crystal & space group & case & functional & result \\
\hline
SiSe (silicon monoselenide) & No. 115 & (001) slab & an ML model of the study of adsorption in HSE06 (starting from r²SCAN's structures) & DFT-HSE06 adsorption energy of atomic hydrogen 0.88 eV \\
La4Ru3C5 (211) surface & No. 124 & - & ML-r2SCAN meta-GGA & DFT-r2SCAN adsorption energy of atomic oxygen -2.63 eV \\
PdCu2Zn (210) surface & No. 225 & - & an ML model of the study of adsorption in HSE06 (starting from r²SCAN's structures) & DFT-HSE06 adsorption energy of atomic nitrogen 1.24 eV \\
GeTe (germanium monotelluride) & No. 62 & (001) slab & ML-r2SCAN meta-GGA & r2SCAN-calculated adsorption energy E_ads for H2O -0.27 eV \\
Y2TiNbGe2 & P-4m2 & (110) surface & ML-RPBE & ΔE_OH* (RPBE) -2.21 eV \\
Sc2SiH4O3 & Immm & (112) surface & ML-RPBE & O adsorption energy (RPBE) 0.30 eV \\
Cr5Ga (131) surface & No. 65 & - & ML-RPBE & ΔE_CO* (RPBE) -1.82 eV \\
Ta3Te4 (10-10) surface & No. 176 & - & ML-r2SCAN meta-GGA & DFT-r2SCAN adsorption energy of atomic hydrogen -1.26 eV \\